Surrogate-model predictions

[estimated HSE06 hybrid DFT] monoclinic HfO2 [P21/c], Mo on Hf's site next to a vacancy of O (remark: shallow levels aren't counted): transition level above valence band (-2/-3) = 5.27 eV
[surrogate HSE06 hybrid DFT] 4H-SiC, nearest-neighbor Cl_{i}–Sn_{C} pair: binding energy (positive if they attract) (Sn_C(+1) + Cl_i(+1) → Sn_C–Cl_i(+2)) = 0.05 eV
[estimated HSE06 hybrid DFT] alpha-GaN, nearest-neighbor Te_{N}–Si_{N} pair (remark: shallow levels aren't counted): transition level below conduction band (+1/0) = 1.8 eV